crystal & symmetry & theory & C$_{13}$ [GPa] \\
\hline
Tl$_{2}$Sb$_{2}$Te$_{3}$Se$_{3}$ & R3m & ML-r2SCAN+rVV10 and r2SCAN & 18 \\
Sc$_{3}$NiPt$_{2}$ & Cmmm & ML-r2SCAN & 115 \\
Tm$_{3}$Ru$_{2}$Sb$_{3}$ & Cmcm & ML-r2SCAN & 71 \\
Sc$_{4}$RhIr$_{2}$Mg & R-3m & ML-r2SCAN & 90 \\
TbGa$_{2}$ & P6/mmm & ML-r2SCAN & 40 \\
Mg$_{3}$Te$_{2}$S & Cc & ML-r2SCAN+rVV10 & 32 \\
LaCoF$_{6}$ & C2 & ML-r2SCAN+U & 41 \\
Rh$_{5}$InAl$_{4}$ & P4/mmm & ML-r2SCAN & 143 \\
Y$_{2}$InAl$_{4}$ & I4/mmm & ML-r2SCAN & 39 \\
MgSn$_{2}$In$_{3}$ & Immm & ML-r2SCAN & 39 \\
Ca$_{2}$AgAl$_{3}$ & Cm & ML-r2SCAN & 31 \\
MgFe$_{4}$V$_{2}$O$_{12}$ & Cm & ML-r2SCAN+U & 93 \\
KSn$_{2}$Ge$_{3}$ & P2$_{1}$/m & ML-r2SCAN & 19 \\
AgHg2AlTe4 & I-42m & ML-r2SCAN+rVV10 & 41 \\
AlGa$_{2}$CuTeS$_{4}$ & C2 & ML-r2SCAN & 39 \\
Ba$_{6}$Sr$_{6}$SbPS$_{8}$ & Cmcm & ML-r2SCAN+rVV10 & 29 \\
Y$_{3}$SbAs$_{2}$ & P-3m1 & ML-r2SCAN+rVV10 & 54 \\
C$_{14}$H$_{20}$O$_{3}$S & C2 & ML-r2SCAN & 7 \\
Sr$_{12}$Mn$_{6}$O$_{23}$ & P-1 & ML-r2SCAN+U & 74 \\
ScNiCuAl & Cmmm & ML-r2SCAN & 100 \\
SrMn$_{2}$(As$_{2}$O$_{7}$)$_{2}$ & P-1 & ML-r2SCAN+U & 42 \\
Hf$_{9}$Th$_{3}$Fe$_{5}$Si$_{15}$ & Pm & ML-r2SCAN & 68 \\
Y$_{5}$Bi$_{4}$ & I4/m & ML-r2SCAN & 30 \\
NaCO2Cl4 & I-4 & ML-r2SCAN & 5 \\